a-Ge0.25As0.26Te0.24S0.25 by ML-r2SCAN (remark: a learned potential made the glass) => static dielectric constant 14.8
amorphous silicon tantalum oxynitride (Ta/(Si+Ta) = 0.02, N/(N+O) = 0.35) by ML-r2SCAN (remark: a learned potential made the glass) => static dielectric constant 5.54
a-Zn0.83W0.14Ge0.03O1.31 by ML-r2SCAN (remark: a learned potential made the glass) => static dielectric constant 13.9
amorphous As25Ge49Ta26 by ML-r2SCAN (remark: a learned potential made the glass) => static dielectric constant 21.1
amorphous Sb30Ge15Se55 by ML-r2SCAN (remark: a learned potential made the glass) => static dielectric constant 21.3
amorphous Ge41Zn27W19S13 oxide by ML-r2SCAN (remark: a learned potential made the glass) => static dielectric constant 8.0
amorphous Te71Fe29 oxide by ML-r2SCAN (remark: a learned potential made the glass) => static dielectric constant 20.1
amorphous yttrium hafnium lanthanum strontium oxynitride (Hf/(Y+Hf+La+Sr) = 0.25, La/(Y+Hf+La+Sr) = 0.24, Sr/(Y+Hf+La+Sr) = 0.11, N/(N+O) = 0.45) by ML-r2SCAN (remark: a learned potential made the glass) => static dielectric constant 21.7